Estimated by a model fitted to DFT

Q: What does ML-estimated HSE06 give for F on O's site next to Re on Al's site in sapphire (Al2O3)?
A: The neutral complex dissociation energy is 2.43 eV.

Task: estimate the ML-HSE06 result for one Si atom in place of a host O atom directly beside one Zn atom in place of a host Sn atom in α-SnO [P4/nmm].
Answer: binding energy of the +2 complex 3.18 eV

Task: estimate the ML-predicted HSE06 result for the O_N-Li_i pair in alpha-GaN.
Answer: neutral complex dissociation energy -0.33 eV

Q: What does ML-estimated r2SCAN give for interstitial silver diffusion in MgO [Fm-3m] (rock-salt, charge 0)?
A: The kinetic barrier to long-range diffusion is 0.25 eV.

Q: What does surrogate HSE06 give for a complex of an Al_Zn substitution and a titanium atom occupying a zinc site in sphalerite (ZnS)?
A: The binding energy (attraction positive) for Al_Zn(+1) + Ti_Zn(0) → Al_Zn–Ti_Zn(+1) is 0.14 eV.

Task: estimate the ML-predicted HSE06 result for La at a Zr site beside Ga substituting for Zr in ZrSiO4 [I41/amd].
Answer: binding energy when E_F lies at mid-gap -0.05 eV

Task: estimate the ML-HSE06 result for P on the Zn site next to an extra, interstitial Cr atom in wurtzite ZnO (remark: shallow levels aren't counted).
Answer: (+3/+2) level measured from the valence band maximum 1.41 eV

Task: estimate the ML-estimated HSE06 result for In on Al's site next to Mo on Al's site in wurtzite AlN [P63mc].
Answer: fixed-charge binding energy for In_Al(0) + Mo_Al(+1) → In_Al–Mo_Al(+1) 0 eV

Q: What does surrogate r2SCAN give for N on interstitial sites, q = 0 in GaP (zinc-blende)?
A: The long-range migration barrier is 1.33 eV.

Task: estimate the surrogate HSE06 result for B on the Si sublattice with the C_Si substitutional defect as its nearest neighbour in β-Si3N4.
Answer: binding energy of the -2 complex -0.15 eV

Q: What does surrogate HSE06 give for a single W atom replacing Ca adjacent to Be occupying one Ca site in fluorite CaF2?
A: The energy lowering upon pairing, Be_Ca(0) + W_Ca(-1) → Be_Ca–W_Ca(-1) is 0.92 eV.

Q: What does estimated HSE06 give for S on Ge's site next to interstitial H in zinc-blende SiGe (an ordered alloy)?
A: The E_B (neutral) is 1.65 eV.

Task: estimate the surrogate r2SCAN result for mobile interstitial Be in charge state +2 in WSe2 [P63/mmc] (bulk 2H).
Answer: rate-limiting migration barrier 0.74 eV

Task: estimate the ML-predicted HSE06 result for the Ag_C substitutional defect next to an extra Li atom between lattice sites in cubic diamond (C) (remark: shallow levels aren't counted).
Answer: location of ε(+1/0) above the valence band edge 0.72 eV

Q: What does ML-predicted r2SCAN give for the +3 state of Mn atom at an interstitial site in ZnTe (zinc-blende)?
A: The diffusion barrier is 0.85 eV.

Q: What does surrogate r2SCAN give for As_Ga–V_Ga pair carrying total charge -1 in Ga2O3 [C2/m] (β-phase)?
A: The rate-limiting migration barrier is 3.25 eV.

Q: What does ML-estimated HSE06 give for the +1 state of I on O moving with a neighbouring V_O in tetragonal SrTiO3?
A: The migration enthalpy is 2.29 eV.

Q: What does ML-estimated r2SCAN give for Au migration by the interstitial mechanism in Si [Fd-3m] (diamond-cubic, charge 0)?
A: The rate-limiting migration barrier is 0.25 eV.

Q: What does estimated r2SCAN give for interstitial W atoms in the +6 charge state in YOF (rhombohedral)?
A: The migration barrier is 2.76 eV.

Task: estimate the ML-predicted r2SCAN result for La migration by the vacancy mechanism in BeO [P63mc] (wurtzite, on Be's site, paired with a vacancy of Be, charge -1).
Answer: activation energy for migration 2.69 eV

Q: What does estimated HSE06 give for Al on Ge's site next to interstitial N in diamond-cubic Ge [Fd-3m]?
A: The equilibrium binding energy at the conduction band's bottom is 0.41 eV.

Q: What does surrogate HSE06 give for a nearest-neighbor pair of an oxygen vacancy and rhenium in place of one scandium atom in bixbyite Sc2O3 (remark: shallow levels aren't counted)?
A: The +3/+2 thermodynamic level (from VBM) is 2.94 eV.

Q: What does ML-HSE06 give for Al at a site normally held by Si in the first coordination shell of Nb occupying one Si site in α-quartz SiO2 [P3221] (remark: shallow levels aren't counted)?
A: The transition level above valence band (0/-1) is 5.65 eV.

Q: What does estimated HSE06 give for the nearest-neighbour configuration of a single C atom replacing Ga and the Al_Ga substitutional defect in zinc-blende GaAs?
A: The binding energy of the pair in charge state +1 is 0.02 eV.